Estimated by a model fitted to DFT

Compound; Symmetry; System; Method; Result
GaP; F-43m; Be_i carrying total charge +2, zinc-blende; estimated HSE06; migration barrier 0.85 eV
rock-salt MgO; -; mobile interstitial Na in charge state +1; ML-r2SCAN; hopping barrier for long-range diffusion 1.02 eV
SiC; -; W(C) diffusing via V(C) in charge state -1, 4H; ML-estimated r2SCAN; energy barrier for diffusion (excluding formation) 3.97 eV
Si3N4; -; interstitial Pd atoms in the +2 charge state, β-phase; ML-estimated r2SCAN; hopping barrier for long-range diffusion 0.4 eV
ZnO; P63mc; Lu interstitial [+3], wurtzite; surrogate HSE06; migration barrier 1.14 eV
SiGe; F-43m; diffusing Ta interstitials with charge +4, ordered zinc-blende; ML-HSE06; hopping barrier for long-range diffusion 2.02 eV
rutile TiO2; -; Cr interstitial with charge +6; estimated r2SCAN; activation energy for migration 0.9 eV
Co; P63/mmc; vacancy-mediated H diffusion, hcp, on Co's site, paired with a vacancy of Co; ML-estimated r2SCAN; migration barrier 0.59 eV
HfSiO4; I41/amd; interstitial Ag with charge -1, zircon-type; surrogate r2SCAN; migration barrier 0.19 eV
ZrSiO4; -; S interstitial, q = +2, zircon-type; surrogate HSE06; diffusion barrier 1.25 eV
ZrO2; -; +1 state of N atom at an interstitial site, tetragonal; ML-estimated HSE06; migration energy 1.95 eV
ZnSe; F-43m; migration of interstitial Mn, zinc-blende, charge +2; surrogate r2SCAN; migration barrier 0.57 eV
Al2O3; -; P in interstitial configuration with charge +3, θ-phase; estimated r2SCAN; migration barrier 1.86 eV
GaN; P63mc; interstitial Ti atoms, q = +4, wurtzite; ML-r2SCAN; migration barrier 1.73 eV
Si; -; Cu_Si–V_Si complex in the +1 charge state, diamond-cubic; estimated r2SCAN; diffusion barrier 1.08 eV
diamond; -; Sb_C-V_C pair in charge state +1; ML-estimated HSE06; hopping barrier for long-range diffusion 11.06 eV